compound & symmetry & case & functional & remark & result \\
\hline
MgSi8C8 & R-3m & P on C's site, in the growth that favours it most & ML-r²SCAN with HSE06 band edges & further charges may be stable & defect formation energy E^f for a mid-gap Fermi level 1.59 eV \\
Al₂InO₆Sc & P-3m1 & Scᵢ center, growth conditions giving the lowest defect formation energy & ML-r²SCAN with HSE06 band edges & further charges may be stable & defect formation energy E^f for a mid-gap Fermi level 3.80 eV \\
Se₉Tb₃Tl₆Y & R-3 & Tb_Tl center, growth conditions giving the lowest defect formation energy & ML-r²SCAN+rVV10 with HSE06 band edges & further charges may be stable & defect formation energy E^f for a mid-gap Fermi level 1.84 eV \\
BeSnAs2 & I-42d & As vacancy, in the growth that favours it most & ML-r²SCAN with HSE06 band edges & further charges may be stable & defect formation energy E^f for a mid-gap Fermi level 1.61 eV \\
AlCuMg₂Se₄ & I-42m & Na_Mg center, growth conditions giving the lowest defect formation energy & ML-r²SCAN with HSE06 band edges & further charges may be stable & defect formation energy E^f for a mid-gap Fermi level 0.34 eV \\
BiGaS₃ & P2₁/m & Bi_Ga center, growth conditions giving the lowest defect formation energy & ML-r²SCAN+rVV10 with HSE06 band edges & further charges may be stable & defect formation energy E^f for a mid-gap Fermi level 0.44 eV \\
B₃Ca₄GdO₁₀ & Cm & V_B center, growth conditions giving the lowest defect formation energy & ML-r²SCAN with HSE06 band edges & further charges may be stable & defect formation energy E^f for a mid-gap Fermi level 2.15 eV \\
AsCl₃LuY & P-3 & Naᵢ center & an ML model of the study of a defect (r²SCAN+rVV10, against HSE06's band edges) & further charges may be stable & ΔHf of the defect at EF = E_VBM + Eg/2 in its most favorable growth limit -0.26 eV \\
Cd₃O₅Si & P4/nmm & In_Cd center, growth conditions giving the lowest defect formation energy & ML-r²SCAN with HSE06 band edges & further charges may be stable & defect formation energy E^f for a mid-gap Fermi level -1.24 eV \\
F₃Ir & R-3c & Zn_Ir center, growth conditions giving the lowest defect formation energy & ML-r²SCAN with HSE06 band edges & further charges may be stable & defect formation energy E^f for a mid-gap Fermi level -0.37 eV \\
Cd₂O₆TeZn & R3 & H_Te center, growth conditions giving the lowest defect formation energy & ML-r²SCAN with HSE06 band edges & further charges may be stable & defect formation energy E^f for a mid-gap Fermi level 5.51 eV \\
Ge₂Hg₂P₃Sb & C2 & H_P center, growth conditions giving the lowest defect formation energy & ML-r²SCAN with HSE06 band edges & further charges may be stable & defect formation energy E^f for a mid-gap Fermi level 1.31 eV \\
BiCuMgS₃ & C2 & S_Cu center, growth conditions giving the lowest defect formation energy & ML-r²SCAN+rVV10 with HSE06 band edges & further charges may be stable & defect formation energy E^f for a mid-gap Fermi level 1.69 eV \\
Cd₈STe₇ & F-43m & Na_Cd center, growth conditions giving the lowest defect formation energy & ML-r²SCAN+rVV10 with HSE06 band edges & further charges may be stable & defect formation energy E^f for a mid-gap Fermi level 0.63 eV \\
Al₃InN₄ & Pm & Alᵢ center, growth conditions giving the lowest defect formation energy & ML-r²SCAN with HSE06 band edges & further charges may be stable & defect formation energy E^f for a mid-gap Fermi level 6.24 eV \\
Al₄C₄Sn & Pm & Caᵢ center & an ML model of the study of a defect (r²SCAN+rVV10, against HSE06's band edges) & further charges may be stable & ΔHf of the defect at EF = E_VBM + Eg/2 in its most favorable growth limit 4.28 eV \\
Bi₂O₆S & C2/c & Biᵢ center, growth conditions giving the lowest defect formation energy & ML-r²SCAN with HSE06 band edges & further charges may be stable & defect formation energy E^f for a mid-gap Fermi level 4.20 eV \\
monoclinic CaGa₂O₄ & - & Mg_Ga center, growth conditions giving the lowest defect formation energy & ML-r²SCAN with HSE06 band edges & further charges may be stable & defect formation energy E^f for a mid-gap Fermi level 1.32 eV \\
GaS₉SbY₄ & Aea2 & S_Ga center, growth conditions giving the lowest defect formation energy & ML-r²SCAN with HSE06 band edges & further charges may be stable & defect formation energy E^f for a mid-gap Fermi level 1.92 eV \\
GeS₂ & I-42d & Hᵢ center, growth conditions giving the lowest defect formation energy & ML-r²SCAN with HSE06 band edges & further charges may be stable & defect formation energy E^f for a mid-gap Fermi level 1.37 eV \\
BaGe₂HfO₇ & C2 & Mg_Ge center, growth conditions giving the lowest defect formation energy & ML-r²SCAN with HSE06 band edges & further charges may be stable & defect formation energy E^f for a mid-gap Fermi level 1.83 eV \\
Cu₂GeS₄Sr & P3₂21 & Cl_S center, growth conditions giving the lowest defect formation energy & ML-r²SCAN with HSE06 band edges & further charges may be stable & defect formation energy E^f for a mid-gap Fermi level 1.51 eV \\
Ag2CdSiS4 & I-42m & Cd on Si's site, in the growth that favours it most & ML-r²SCAN+rVV10 with HSE06 band edges & further charges may be stable & defect formation energy E^f for a mid-gap Fermi level 1.57 eV \\
wurtzite-derived N₂TiZn & - & Co_Ti center & an ML model of the study of a defect (r²SCAN, against HSE06's band edges) & further charges may be stable & ΔHf of the defect at EF = E_VBM + Eg/2 in its most favorable growth limit 2.53 eV \\
Ag₂F₈Zn₃ & C2/m & O_F center, growth conditions giving the lowest defect formation energy & ML-r²SCAN with HSE06 band edges & further charges may be stable & defect formation energy E^f for a mid-gap Fermi level 1.29 eV \\
Ge₂N₂O & I4/mmm & V_Ge center, growth conditions giving the lowest defect formation energy & ML-r²SCAN with HSE06 band edges & further charges may be stable & defect formation energy E^f for a mid-gap Fermi level 7.50 eV \\
As₇B₇NiSb & Amm2 & Hᵢ center & an ML model of the study of a defect (r²SCAN, against HSE06's band edges) & further charges may be stable & ΔHf of the defect at EF = E_VBM + Eg/2 in its most favorable growth limit 1.79 eV \\
Ba₂HfO₆Ti & Fm-3m & Naᵢ center & an ML model of the study of a defect (r²SCAN, against HSE06's band edges, with one trapped carrier's self-interaction removed) & further charges may be stable & ΔHf of the defect at EF = E_VBM + Eg/2 in its most favorable growth limit 1.68 eV \\
Al2GeO4F2 & Pnma & Si on Al's site, in the growth that favours it most & ML-r²SCAN with HSE06 band edges & further charges may be stable & defect formation energy E^f for a mid-gap Fermi level 0.56 eV \\
AlP & P6₃mc & Si_Al center & an ML model of the study of a defect (r²SCAN, against HSE06's band edges) & further charges may be stable & ΔHf of the defect at EF = E_VBM + Eg/2 in its most favorable growth limit 0.04 eV \\
Bi14CrO24 & P1 & interstitial O, in the growth that favours it most & ML-r²SCAN with HSE06 band edges & further charges may be stable & defect formation energy E^f for a mid-gap Fermi level 0.69 eV \\
BeCl₄Li₂ & I-42d & Se_Cl center & an ML model of the study of a defect (r²SCAN+rVV10, against HSE06's band edges) & further charges may be stable & ΔHf of the defect at EF = E_VBM + Eg/2 in its most favorable growth limit 1.47 eV \\